Calculated results with some random noise added

ordered Hf₀.₅Zr₀.₅O₂ [No. 7], La(Zr)–Y(Hf) center, alloy with ordered site occupancy by approximate HSE06 hybrid DFT (remark: the host may rearrange around La_Zr–Y_Hf(+1)) → ε(+1/0) − Ev 0.57 eV
zinc-blende GaAs [F-43m], Ga vacancy by approximate HSE06 hybrid DFT (remark: v_Ga can rearrange into a lower defect) → ε(-2/-3) − Ev 1 eV
α-Al₂O₃, C(Al)–Ti(Al) center by approximate HSE06 hybrid DFT (remark: C_Al–Ti_Al(0) has rearranged away from the named sites) → binding energy Eb for neutral pair from neutral constituents (> 0 is attractive) 1.49 eV
C [No. 227], B(C)–O(C) center by approximate HSE06 hybrid DFT → binding energy Eb for B(C)⁻¹ + O(C)⁺² -> (B(C)-O(C))⁺¹ (> 0 is attractive) 3.86 eV
α-quartz SiO₂ [No. 154], Ga(Si)–Liᵢ center by approximate HSE06 hybrid DFT (remark: Ga_Si–Li_i can rearrange into a lower defect) → binding energy Eb for Ga(Si)⁻¹ + Liᵢ⁺¹ -> (Ga(Si)-Liᵢ)⁰ (> 0 is attractive) 1.47 eV
wurtzite GaN [P63mc], Mg on Ga's site next to Sn on Ga's site by approximate HSE06 hybrid DFT → binding energy Eb for neutral pair from neutral constituents (> 0 is attractive) 3.98 eV
monoclinic HfO₂, In(Hf)–Mg(Hf) center by approximate HSE06 hybrid DFT (remark: the host may rearrange around In_Hf–Mg_Hf(0)) → binding energy Eb for neutral pair from neutral constituents (> 0 is attractive) 0.62 eV
β-Si₃N₄, B(Si)–C(Si) center by approximate HSE06 hybrid DFT → binding energy Eb for Fermi level at the valence band maximum (> 0 is attractive) 0.58 eV
molybdenite (MoS₂) [No. 194], Ta(Mo)–V(Mo) center by approximate HSE06 hybrid DFT → binding energy Eb for neutral pair from neutral constituents (> 0 is attractive) 0.15 eV
diamond cubic Si, Al(Si)–Ge(Si) center by approximate HSE06 hybrid DFT → binding energy Eb for neutral pair from neutral constituents (> 0 is attractive) 0 eV
cubic ZnTe, Cl(Te)–V(Zn) center by approximate HSE06 hybrid DFT → binding energy Eb for Cl(Te)⁺¹ + V(Zn)⁻² -> (Cl(Te)-V(Zn))⁻¹ (> 0 is attractive) 0.84 eV